Estimated by a model fitted to DFT

ML-predicted r2SCAN+rVV10 predicts that a cubic K3OI(100)/tetragonal BaSe3(001) junction has an ideal work of separation (W_sep) of 0.64 J/m2.

ML-predicted r2SCAN+rVV10 predicts that a hexagonal ZrNi3(10-10)/tetragonal TaP(001) junction has an ideal work of separation (W_sep) of 5.09 J/m2.

ML-predicted r2SCAN+rVV10 gives a hexagonal TaSi2(10-11)/hexagonal TaGe2(10-11) junction an ideal work of separation (W_sep) of 3.94 J/m2.

ML-predicted r2SCAN+rVV10 gives an orthorhombic NiGe(101)/cubic PtIn2(111) junction an ideal work of separation (W_sep) of 1.89 J/m2.